Learned estimates of DFT results for materials that may not exist.

Crystal  Symmetry  System  Theory  Result
arsenous iodide (AsI3)  R-3, rhombohedral  for T = 300 K  ML-r²SCAN+rVV10  phonon thermal conductivity of the isotopically pure crystal 0.60 W m⁻¹ K⁻¹
magnesium thioindate (MgIn2S4)  Pcca, orthorhombic  -  ML-r²SCAN  isotropic average of the lattice thermal conductivity tensor at 300 K without isotopic disorder (phonon Boltzmann equation, r2SCAN meta-GGA) 3.6 W m⁻¹ K⁻¹
SrZrN2  P63/mmc  at 300 K  ML-r²SCAN  phonon thermal conductivity of the isotopically pure crystal 7.0 W m⁻¹ K⁻¹
Cs2TcBr6  R32  at 300 K  ML-r²SCAN+rVV10  phonon thermal conductivity of the isotopically pure crystal 0.41 W m⁻¹ K⁻¹
Zn16Ge7PtO32  Imma  at 300 K  ML-r²SCAN  phonon thermal conductivity of the isotopically pure crystal 6.9 W m⁻¹ K⁻¹
RhSbS4  C2/m  at 300 K  ML-r²SCAN+rVV10  phonon thermal conductivity of the isotopically pure crystal 28.1 W m⁻¹ K⁻¹
Ca4NiO6  R-3c, rhombohedral  for T = 300 K  ML-r²SCAN+U  phonon thermal conductivity of the isotopically pure crystal 5.5 W m⁻¹ K⁻¹
Ta2MnV3Se4O8  P1  at 300 K  ML-r²SCAN+U  phonon thermal conductivity of the isotopically pure crystal 6.3 W m⁻¹ K⁻¹
CaAlSiF  P3m1  at 300 K  ML-r²SCAN  phonon thermal conductivity of the isotopically pure crystal 4.9 W m⁻¹ K⁻¹
samarium oxymolybdate (Sm2MoO6)  P2/c, monoclinic  for T = 300 K  ML-r²SCAN  phonon thermal conductivity of the isotopically pure crystal 3.5 W m⁻¹ K⁻¹
Hf(BrO3)4  P-1, triclinic  for T = 300 K  ML-r²SCAN+rVV10  phonon thermal conductivity of the isotopically pure crystal 1.08 W m⁻¹ K⁻¹
Ti5Zn6Si10O36  P-1, triclinic  -  ML-r²SCAN  isotropic average of the lattice thermal conductivity tensor at 300 K without isotopic disorder (phonon Boltzmann equation, r2SCAN meta-GGA) 3.8 W m⁻¹ K⁻¹
Ba2Sn2BTe3N3  C2/m, monoclinic  temperature: 300  ML-r²SCAN+rVV10  isotropic average of the lattice thermal conductivity tensor at 300 K without isotopic disorder (phonon Boltzmann equation, r2SCAN meta-GGA) 1.35 W m⁻¹ K⁻¹
Ba3CoGeP4O14  R3, rhombohedral  for T = 300 K  ML-r²SCAN+U  phonon thermal conductivity of the isotopically pure crystal 1.21 W m⁻¹ K⁻¹
KAuS2  P4/mbm, tetragonal  -  ML-r²SCAN+rVV10  isotropic average of the lattice thermal conductivity tensor at 300 K without isotopic disorder (phonon Boltzmann equation, r2SCAN meta-GGA) 4.7 W m⁻¹ K⁻¹
alpha-PbO2-type magnesium difluoride  -  for T = 300 K  ML-r²SCAN  phonon thermal conductivity of the isotopically pure crystal 14.2 W m⁻¹ K⁻¹
stillwellite-type barium borophosphate  -  -  ML-r²SCAN  isotropic average of the lattice thermal conductivity tensor at 300 K without isotopic disorder (phonon Boltzmann equation, r2SCAN meta-GGA) 2.59 W m⁻¹ K⁻¹
Zn3Zr2O7  Cmc2_1, orthorhombic  -  ML-r²SCAN  isotropic average of the lattice thermal conductivity tensor at 300 K without isotopic disorder (phonon Boltzmann equation, r2SCAN meta-GGA) 2.99 W m⁻¹ K⁻¹
MnGe2CdTe4  I-42m, tetragonal  -  ML-r²SCAN  isotropic average of the lattice thermal conductivity tensor at 300 K without isotopic disorder (phonon Boltzmann equation, r2SCAN meta-GGA) 1.89 W m⁻¹ K⁻¹
ErZnSbO  P4/nmm  -  ML-r²SCAN  isotropic average of the lattice thermal conductivity tensor at 300 K without isotopic disorder (phonon Boltzmann equation, r2SCAN meta-GGA) 2.63 W m⁻¹ K⁻¹
ZrTa5SnSb6Ir2Rh5  P-1, triclinic  for T = 300 K  ML-r²SCAN  phonon thermal conductivity of the isotopically pure crystal 9.9 W m⁻¹ K⁻¹
NaCoTi2O6  C2/c, monoclinic  for T = 300 K  ML-r²SCAN  phonon thermal conductivity of the isotopically pure crystal 6.1 W m⁻¹ K⁻¹
Bi2As3N7  C2  temperature: 300  ML-r²SCAN  isotropic average of the lattice thermal conductivity tensor at 300 K without isotopic disorder (phonon Boltzmann equation, r2SCAN meta-GGA) 2.89 W m⁻¹ K⁻¹
chromic anhydride (CrO3)  P-1, triclinic  for T = 300 K  ML-r²SCAN  phonon thermal conductivity of the isotopically pure crystal 2.02 W m⁻¹ K⁻¹